| formula | functional | remark | electron barrier [eV] |
|---|---|---|---|
| orthorhombic GeAsSe (001) covered by trigonal ZrTe2 (0001) | ML-r2SCAN+rVV10 with HSE06 band edges | this method failed a lab check | 1.24 |
| hexagonal AlN (10-10) covered by cubic ScAl3 (100) | ML-r2SCAN+rVV10 with HSE06 band edges | this method failed a lab check | 2.47 |
| cubic GaAs (110) covered by tetragonal CuAu (101) | ML-r2SCAN+rVV10 with HSE06 band edges | this method failed a lab check | 0.72 |
| tetragonal BaAu2O4 (110) covered by tetragonal In (101) | ML-r2SCAN+rVV10 with HSE06 band edges | this method failed a lab check | 0.96 |
| tetragonal HgCdTe2 (100) [zincblende (110)] covered by tetragonal In (001) | ML-r2SCAN+rVV10 with HSE06 band edges | this method failed a lab check | -0.18 |
| Fm-3m Cu(111) on R-3c Fe2O3(0001) | ML-r2SCAN+rVV10 with HSE06 band edges | this method failed a lab check | 1.34 |
| orthorhombic NaAlF4 (010) covered by orthorhombic Y4C5 (010) | ML-r2SCAN+rVV10 with HSE06 band edges | this method failed a lab check | 1.18 |
| orthorhombic Sn2S3 (001) covered by cubic Al (100) | ML-r2SCAN+rVV10 with HSE06 band edges | this method failed a lab check | 0.52 |
| cubic ZnGa2O4 (110) covered by cubic Al (110), lattice match 4 | ML-r2SCAN+rVV10 with HSE06 band edges | this method failed a lab check | 0.47 |
| monoclinic Bi2Se3O10 (100) covered by cubic PrHg (110) | ML-r2SCAN+rVV10 with HSE06 band edges | this method failed a lab check; 4f levels left out | 0.98 |
| cubic K2S (111) covered by cubic Pt (110) | ML-r2SCAN+rVV10 with HSE06 band edges | this method failed a lab check | 0.66 |
| cubic NbFeSb (110) covered by cubic LaMg (110) | ML-r2SCAN+rVV10 with HSE06 band edges | this method failed a lab check | 0.53 |